A fitted model's guesses for possibly hypothetical materials (not simulated directly).

Within ML-r²SCAN, rhombohedral Y3Rh8Ga (R3m, no. 160) is found to have a mean imaginary dielectric constant ε₂ due to interband transitions at wavelengths of 800 to 2500 nm of 60.5.

Within ML-r²SCAN, tetragonal Ti4AlSnC2 (P-4m2, no. 115) is found to have a mean imaginary dielectric constant ε₂ due to interband transitions at wavelengths of 800 to 2500 nm of 30.0.